ML estimates for known or invented materials (not calculations).

| Crystal | Space group | Method | Result |
|---|---|---|---|
| Co5Al2N3 | No. 166 | ML-r²SCAN | density 6.75 g/cm³ |
| HfScMo2 | No. 139 | ML-r²SCAN | density 9.3 g/cm³ |
| Ni7Cu5 | No. 3 | ML-r²SCAN | spin polarisation at Fermi level -61 % |
| C2H6N4S2 | No. 15 | ML-r2SCAN+rVV10 | estimated least direct gap 3.70 eV |